1. R3m MoS2(0001) on Pbcn AlTaO4(010): ML-r2SCAN+rVV10 with HSE06 band edges ΔEv (MoS2 relative to AlTaO4) 1.7 eV
2. Fm-3m CaF2(111) on I-42d CuInS2(101): ML-r2SCAN+rVV10 with HSE06 band edges ΔEv (CaF2 relative to CuInS2) -4.7 eV
3. BeO(10-10) (P63mc)/SiC2N4(110) (Pn-3m) heterojunction: ML-r2SCAN+rVV10 with HSE06 band edges ΔEv (BeO relative to SiC2N4) -1.2 eV
4. Fm-3m KCl(100) on R-3c ZnCO3(10-14): ML-r2SCAN+rVV10 with HSE06 band edges ΔEv (KCl relative to ZnCO3) 0.2 eV